Formula	Method	Unrelaxed work of adhesion [J/m²]
1L-GeS/Mg(0001) interface	ML-r2SCAN+rVV10	0.69
1L-WSe2/Sb(0001) interface	ML-r2SCAN+rVV10	0.26
1L-MoSSe (Se side down)/TiC(100) interface	ML-r2SCAN+rVV10	0.45
1L-α-In2Se3 (octahedral In down)/NbC(100) interface	ML-r2SCAN+rVV10	0.87
1L-α-In2Se3 (octahedral In down)/Mo(110) interface	ML-r2SCAN+rVV10	5.16
1L-Sb2Te3/As(0001) interface	ML-r2SCAN+rVV10	0.29
1L-GaSe/ZrSiTe interface	ML-r2SCAN+rVV10	0.25
1L-WS2/Mg(10-10) interface	ML-r2SCAN+rVV10	0.50
1L-Bi2Se3/Ir(110) interface	ML-r2SCAN+rVV10	3.36
1L-MoSi2N4/Cd(10-10) interface	ML-r2SCAN+rVV10	0.32
1L-PtSe2/PdBi2 interface	ML-r2SCAN+rVV10	0.43
1L-WSi2N4/NiSi2(111) interface	ML-r2SCAN+rVV10	0.32
monolayer SnSe2 on Pb(111)	ML-r2SCAN+rVV10	0.63
1L-MoSi2N4/NbN(100) interface	ML-r2SCAN+rVV10	0.66
monolayer Bi2Se3 on Pd(110)	ML-r2SCAN+rVV10	2.29
1L-WSi2N4/Td-MoTe2 interface	ML-r2SCAN+rVV10	0.27
1L-h-BN/TaS2 interface	ML-r2SCAN+rVV10	0.28
1L-SnSe/Zn(10-10) interface	ML-r2SCAN+rVV10	0.57
1L-GeSe/Ag(111) interface	ML-r2SCAN+rVV10	0.88
monolayer SnO on HfTe2	ML-r2SCAN+rVV10	0.20
1L-TiS3/Cu(111) interface	ML-r2SCAN+rVV10	1.35
1L-InSe/Os(0001) interface	ML-r2SCAN+rVV10	2.15
1L-WSSe (S side down)/PdTe2 interface	ML-r2SCAN+rVV10	0.28
1L-PdSe2/Ta2Se interface	ML-r2SCAN+rVV10	0.37
1L-ZrNCl/NbSe2 interface	ML-r2SCAN+rVV10	0.23
1L-BiOI/CoSi2(111) interface	ML-r2SCAN+rVV10	0.28
monolayer InSe on MoSi2(110)	ML-r2SCAN+rVV10	0.79
1L-MoSi2N4/PdTe2 interface	ML-r2SCAN+rVV10	0.27
1L-PdSe2/NbN(100) interface	ML-r2SCAN+rVV10	2.61
1L-α-In2Se3 (tetrahedral In down)/Ni(100) interface	ML-r2SCAN+rVV10	3.63
1L-BiOI/RhTe2 interface	ML-r2SCAN+rVV10	0.24
1L-WSSe (Se side down)/HfTe2 interface	ML-r2SCAN+rVV10	0.27